Approximate values from a learned model for materials that may not exist (not simulated directly)

With ML-r2SCAN with HSE06 band edges, we obtain for TiP on c-BN(110) (remark: this method failed a lab check) an electron barrier of 3.20 eV. With ML-r2SCAN with HSE06 band edges, we obtain for AuPb2 on a ZnO(0001) substrate (remark: this method failed a lab check) an electron barrier of -0.45 eV. With ML-r2SCAN with HSE06 band edges, we obtain for W on a 3C-SiC(001) substrate (remark: this method failed a lab check) an electron barrier of 0.53 eV. Calculations on ZrIr3 on a β-Ga2O3(100) substrate with ML-r2SCAN with HSE06 band edges (remark: this method failed a lab check) yield an electron barrier of 0.39 eV. Calculations on V3B2 on In2AsP(001) with ML-r2SCAN with HSE06 band edges (remark: this method failed a lab check) yield an electron barrier of 0.00 eV. Calculations on ScNi2Ga on a β-Ga2O3(-201) substrate with ML-r2SCAN with HSE06 band edges (remark: this method failed a lab check) yield an electron barrier of -0.25 eV. With ML-r2SCAN with HSE06 band edges, we obtain for Mo2C on an In2AsP(110) substrate (remark: this method failed a lab check) an electron barrier of -0.20 eV. With ML-r2SCAN with HSE06 band edges, we obtain for ScSb on Ge(001) (remark: this method failed a lab check) an electron barrier of 0.30 eV. With ML-r2SCAN with HSE06 band edges, we obtain for Ti5Si3 on a β-Ga2O3(001) substrate (remark: this method failed a lab check) an electron barrier of -0.03 eV. With ML-r2SCAN with HSE06 band edges, we obtain for ReO3 on N-terminated diamond(111) (remark: this method failed a lab check) an electron barrier of 2.36 eV. With ML-r2SCAN with HSE06 band edges, we obtain for TaCr2 on an InAlP2(001) substrate (remark: this method failed a lab check) an electron barrier of 1.06 eV. With ML-r2SCAN with HSE06 band edges, we obtain for Sr5Ge3 on an AlAs(001) substrate (remark: this method failed a lab check) an electron barrier of 0.77 eV. Calculations on Pt2Ge on a Si(001) substrate, with interfacial Hf with ML-r2SCAN with HSE06 band edges (remark: this method failed a lab check) yield an electron barrier of 0.53 eV. Calculations on ScGe on a Si(001) substrate, with interfacial P with ML-r2SCAN with HSE06 band edges (remark: this method failed a lab check) yield an electron barrier of 0.17 eV. Calculations on ScAl3 on a c-BN(110) substrate with ML-r2SCAN with HSE06 band edges (remark: this method failed a lab check) yield an electron barrier of 2.67 eV. Calculations on Ti2Ga3 on a 4H-SiC(0001) substrate with ML-r2SCAN with HSE06 band edges (remark: this method failed a lab check) yield an electron barrier of 0.98 eV.